Rough figures, taken from calculations and perturbed at random

{"compound": "fluorite CaF2", "system": "single La atom replacing Ca and the H interstitial side by side", "method": "approximate HSE06", "remark": "the host may rearrange around La_Ca–H_i(-2); the host may rearrange around La_Ca(-2); some electrons of La_Ca(-2) may be the host's own; a lower state of La_Ca(-2) may be missing", "Fermi-level-dependent binding energy at the conduction band's bottom [eV]": -0.04}
{"compound": "monoclinic HfO2", "space_group": "P21/c", "system": "Si_Hf-Y_Hf pair", "method": "approximate HSE06", "remark": "the host may rearrange around Si_Hf–Y_Hf(+1)", "binding energy of the complex formed via Si_Hf(+1) + Y_Hf(0) → Si_Hf–Y_Hf(+1) [eV]": 0.7}
{"compound": "α-quartz SiO2", "system": "nearest-neighbor pair of a lithium interstitial and zirconium replacing a silicon atom", "method": "approximate HSE06", "binding energy (attraction positive) for Zr_Si(0) + Li_i(+1) → Zr_Si–Li_i(+1) [eV]": -0.14}
{"compound": "alpha-GaN", "system": "Mg on Ga's site next to a vacancy of N", "method": "approximate HSE06", "binding energy for Mg_Ga(-1) + v_N(+1) → Mg_Ga–v_N(0) [eV]": 0.88}
{"compound": "silicon", "system": "C_Si-N_i complex", "method": "approximate HSE06", "neutral-state association energy [eV]": 0.7}
{"compound": "cubic Sc2O3", "space_group": "Ia-3", "system": "F_O-H_i complex", "method": "approximate HSE06", "neutral-state association energy [eV]": 3.25}
{"compound": "2H-WS2", "system": "C substituting for S in the first coordination shell of one C atom in place of a host S atom", "method": "approximate HSE06", "energy gain upon C_S(-1) + C_S(-1) → C_S–C_S(-2) [eV]": 0.75}
{"compound": "rock-salt MgO", "system": "F substituting for O in the first coordination shell of a vacancy on the O sublattice", "method": "approximate HSE06", "binding energy (positive if they attract) (F_O(+1) + v_O(+2) → F_O–v_O(+3)) [eV]": -1.08}
{"compound": "3C-SiC", "space_group": "F-43m", "system": "vacancy on the C site paired with a H interstitial", "method": "approximate HSE06", "neutral binding energy [eV]": 2.39}
{"compound": "beta-Ga2O3", "system": "nearest-neighbor pair of Zn at a Ga site and Al replacing a Ga atom", "method": "approximate HSE06", "complex binding energy with E_F at mid-gap [eV]": -0.34}
{"compound": "monoclinic ZrO2", "system": "Nb on Zr's site next to Si on Zr's site", "method": "approximate HSE06", "binding energy (positive if they attract) (Nb_Zr(+1) + Si_Zr(+1) → Nb_Zr–Si_Zr(+2)) [eV]": -0.07}
{"compound": "CuAu-I ordered InGaAs2", "system": "nearest-neighbour pair of the Te-on-As substitution and the As monovacancy, an ordered alloy", "method": "approximate HSE06", "defect-pair binding energy for Te_As(+1) + v_As(+1) → Te_As–v_As(+2) [eV]": -0.57}
{"compound": "bulk 2H-MoS2", "system": "Nb on Mo's site next to interstitial H", "method": "approximate HSE06", "binding energy (positive if they attract) (between neutral defects) [eV]": 1.86}
{"compound": "wurtzite AlN", "space_group": "P63mc", "system": "Ga_Al-Ga_Al complex", "method": "approximate HSE06", "complex binding energy with E_F at the valence band's top [eV]": -0.22}
{"compound": "diamond-cubic Ge", "space_group": "Fd-3m", "system": "complex of Ga on the Ge sublattice and one F atom in an interstitial position at nearest-neighbour separation", "method": "approximate HSE06", "binding energy for E_F pinned at the valence band's top [eV]": 0.31}
{"compound": "hexagonal La2O3", "space_group": "P-3m1", "system": "F_O-O_i pair", "method": "approximate HSE06", "remark": "the host may rearrange around F_O–O_i(+2)", "binding energy (positive if they attract) (F_O(+1) + O_i(+1) → F_O–O_i(+2)) [eV]": -0.42}